1. amorphous Zr0.9Ti0.1O2 on SiGe3: ML-r²SCAN with hybrid band edges (remark: a learned potential made the glass; this method failed a lab check) conduction band offset (Zr0.9Ti0.1O2 relative to SiGe3) 1.60 eV
2. a-Si0.7Sc0.3O1.59N0.18/GaN heterojunction: ML-r²SCAN with hybrid band edges (remark: a learned potential made the glass; this method failed a lab check) conduction band offset (Si0.7Sc0.3O1.59N0.18 relative to GaN) 3.21 eV
3. a-GaNdO3/InP heterojunction: ML-r²SCAN with hybrid band edges (remark: a learned potential made the glass; this method failed a lab check; 4f levels left out) conduction band offset (GaNdO3 relative to InP) 1.82 eV
4. amorphous Ti2Al2O7 on InGaP2: ML-r²SCAN with hybrid band edges (remark: a learned potential made the glass; this method failed a lab check) conduction band offset (Ti2Al2O7 relative to InGaP2) 1.13 eV
5. a-B0.8Mg0.2O1.4/1L WS2 heterojunction: ML-r²SCAN with hybrid band edges (remark: a learned potential made the glass; this method failed a lab check) conduction band offset (B0.8Mg0.2O1.4 relative to WS2) 2.98 eV
6. a-Zr0.9Mg0.1O1.9/GaN heterojunction: ML-r²SCAN with hybrid band edges (remark: a learned potential made the glass; this method failed a lab check) conduction band offset (Zr0.9Mg0.1O1.9 relative to GaN) 1.38 eV
7. a-Nb0.6Ge0.4O2.3/1L WS2 heterojunction: ML-r²SCAN with hybrid band edges (remark: a learned potential made the glass; this method failed a lab check) conduction band offset (Nb0.6Ge0.4O2.3 relative to WS2) 0.29 eV
8. a-B0.8Ba0.2O1.4/GaN heterojunction: ML-r²SCAN with hybrid band edges (remark: a learned potential made the glass; this method failed a lab check) conduction band offset (B0.8Ba0.2O1.4 relative to GaN) 3.34 eV